Surrogate-model predictions

estimated r2SCAN predicts that Mn_i^0 in LiTaO3 (R3c) (rhombohedral) has a rate-limiting migration barrier of 0.77 eV. ML-estimated r2SCAN gives interstitial Mn with charge 0 in GaN (wurtzite) a migration energy of 0.9 eV.